A fitted model's guesses for real and hypothetical materials (not calculations):

According to ML-r2SCAN+rVV10, a (001) slab of As2 Mg4 O1 (space group I4/mmm) has an ionization potential (IP) of 4.31 eV.

According to ML-DFT (r2SCAN), a (110) slab of Ag1 As1 Bi2 O10 Te2 (space group P-1) has an ionization potential (IP) of 5.75 eV.

According to ML-DFT (r2SCAN), the (001) surface of BeSi5C4N2 (space group P-4m2) has an ionization potential (IP) of 4.45 eV.

At the ML-r2SCAN+rVV10 level, the (110) surface of Zr(HPO4)F2 (space group Pma2) shows an ionization potential (IP) of 8.29 eV.

At the ML-r2SCAN+rVV10 level, a (131) slab of Ba4 Bi2 S1 (space group C2/m) shows an ionization potential (IP) of 3.04 eV.

At the ML-DFT (r2SCAN) level, the (102) surface of LiBe2AlS4 (space group I-42m) shows an ionization potential (IP) of 6.37 eV.

According to ML-DFT (r2SCAN), the (001) surface of Al2Mo3O12 (space group Pbcn) has an ionization potential (IP) of 8.49 eV.

At the ML-DFT (r2SCAN) level, a (112) slab of Cd3 Co1 Fe8 O16 (space group P-4m2) shows an ionization potential (IP) of 5.05 eV.

At the ML-r2SCAN+rVV10 level, a (001) slab of B2 Mg3 N4 (space group P21/c) shows an ionization potential (IP) of 4.82 eV.

At the ML-r2SCAN+rVV10 level, a (-111) slab of C2 Li1 Na1 O4 (space group P-1) shows an ionization potential (IP) of 6.21 eV.

At the ML-r2SCAN+rVV10 level, the (201) surface of CsKBa4O5 (space group P2/m) shows an ionization potential (IP) of 2.36 eV.

At the ML-DFT (r2SCAN) level, a (010) slab of Mg1 N4 Na1 Ti1 V1 (space group Pc) shows an ionization potential (IP) of 4.07 eV.

At the ML-DFT (r2SCAN) level, the (20-1) surface of Na3CuMo2O8 (space group C2/m) shows an ionization potential (IP) of 4.12 eV.

At the ML-DFT (r2SCAN) level, a (011) slab of Ag1 Bi1 Ni1 O6 Te1 (space group Pc) shows an ionization potential (IP) of 5.36 eV.

At the ML-r2SCAN+U level, a (01-12) slab of F6 Mo1 W1 (space group R-3) shows an ionization potential (IP) of 6.06 eV.

At the ML-DFT (r2SCAN) level, a (320) slab of B2 Be2 O5 (space group Pna21) shows an ionization potential (IP) of 7.44 eV.